The (211) surface of Na4WO5 [P-1] (from the bulk band edges) was studied in ML-DFT (r2SCAN), where its ionization potential (IP) equals 5.15 eV.